## Bi3Mn3ScNa3Sb (space group P1), Na-on-Bi antisite defect (NaBi), at the defect's most favorable μ limit
ML-r²SCAN with HSE06 band edges results
remark: further charges may be stable
formation energy with Fermi level in mid gap: 1.57 eV

## GaInP2 (space group P-4m2), As on the P site (AsP), at the defect's most favorable μ limit
ML-r²SCAN with HSE06 band edges results
remark: further charges may be stable
formation energy with Fermi level in mid gap: 0.08 eV